Neural-network predictions for materials that may not exist (not simulated directly).

ML-r2SCAN with HSE06 band edges predicts that an Y₂Au/Si(110) Schottky contact, with segregated Zn (remark: this method failed a lab check) has an n-type Schottky barrier of 0.35 eV.
ML-r²SCAN predicts that Dy₂Se₂S(110) (Pnma) (remark: 4f levels left out) has an ionization potential (IP) of 5.89 eV.